Estimates from a network trained on simulations for known or invented materials (not simulated directly):

With ML-DFT (r2SCAN), we obtain for KSrBiMoO6(100) [Pna21] an ionization energy of 6.23 eV.
Calculations on a-SiO2/(Ge,Bi)Ox/a-HfO2 (Ge:Bi = 50:50 in the interlayer) with ML-DFT (r2SCAN) (remark: a learned potential made the glass; this method failed a lab check; the HfO2 is largely crystalline) yield a change in threshold voltage of -0.491 V.
With ML-DFT (r2SCAN), we obtain for Rb2BeO2 [C2/m] (remark: without LO-TO splitting) a highest optical phonon frequency at Γ of 1170 1/cm.
Calculations on SrNiRhP2 [I-4m2] with ML-DFT (r2SCAN) yield an E_form of -0.93 eV atom⁻¹.